Formula & Space group & Method & m*$_{DOS}$,h [m_0] \\
\hline
Sr2ScAg2PSe8 & P2/c & ML-r2SCAN+rVV10 & 1.8 \\
AlGeTe$_4$ & P-1 & ML-r2SCAN+rVV10 & 2.1 \\
Cr$_4$B$_6$O$_{15}$ & R3 & ML-r2SCAN & 9 \\
RbBaMgCl$_3$F$_2$ & I4/mmm & ML-r2SCAN+rVV10 & 7 \\
SrCaH$_2$I$_2$ & P4mm & ML-r2SCAN & 2.3 \\
Ba$_2$Li$_3$Y$_3$Se$_{12}$ & R-3m & ML-r2SCAN & 1.9 \\
CsRbTaNbTl4Se8 & R-3m & ML-r2SCAN+rVV10 & 1.0 \\
Tl2SnSb2S7 & C2/c & ML-r2SCAN+rVV10 & 3.1 \\
Na$_2$MgUCo$_3$Ni$_2$O$_{14}$ & P-1 & ML-r2SCAN+U & 4 \\
NaSr$_3$Be$_3$(BO$_3$)$_3$F$_4$ & R3m & ML-r2SCAN & 4 \\
AgBAl$_2$Br$_8$ & P-3m1 & ML-r2SCAN+rVV10 & 9 \\
Li$_2$Pd(OH)$_6$·2H$_2$O & P2$_1$/c & ML-r2SCAN+rVV10 & 11 \\
C$_8$H$_7$ClO$_2$Ru & P-1 & ML-r2SCAN+rVV10 & 14 \\
MnGe2H36C28S6 & I-42m & ML-r2SCAN+rVV10 & 8 \\
Ca$_3$PC$_3$ & F-43m & ML-r2SCAN & 4 \\
Tl$_5$H$_4$Te$_3$ & P2$_1$/c & ML-r2SCAN+rVV10 & 1.2 \\
Cs$_8$Sr$_3$MgI$_{12}$F$_4$ & I-42m & ML-r2SCAN+rVV10 & 5 \\
Na$_2$AlTaO$_5$ & Pnma & ML-r2SCAN & 5 \\
Cs$_2$CeMo$_3$O$_{12}$ & R-3m & ML-r2SCAN & 6 \\
K$_4$MgAlTe$_5$As$_3$ & P2$_1$2$_1$2$_1$ & ML-r2SCAN+rVV10 & 2.9 \\
NaTlCaF$_6$ & P4$_2$nm & ML-r2SCAN & 11 \\
C$_8$H$_8$CuF$_6$Se$_4$Sb & P-1 & ML-r2SCAN+rVV10 & 6 \\
C$_6$H$_5$Cl$_3$Ir & P-1 & ML-r2SCAN+rVV10 & 9 \\
K$_2$CeFeO$_4$ & P2/m & ML-r2SCAN+U & 12 \\